# Values estimated by a neural network for known or invented materials (not first-principles results)

| compound | symmetry | case | theory | result |
|---|---|---|---|---|
| trigonal AgCdInCl₆ | P3̄1c, No. 163 | - | ML-hybrid DFT (HSE06) | predicted minimum direct band gap 3.5 eV |
| hexagonal Te₃AlC₂ | P6₃/mmc, No. 194 | neutral Al vacancy | ML-DFT (r2SCAN) | change in total cell magnetization due to one vacancy 0.00 Bohr magnetons |
| rhombohedral CaInPd₂Ga₄ | R3̄m, No. 166 | - | ML-DFT (r2SCAN) | absorptive part ε_2 of the interband dielectric function averaged from 800 to 2500 nm 32 |
| cubic Rb₂AgLaBr₆ | Fm3̄m, No. 225 | - | ML-r²SCAN+rVV10 | electron effective mass for density of states calculations 18 m₀ |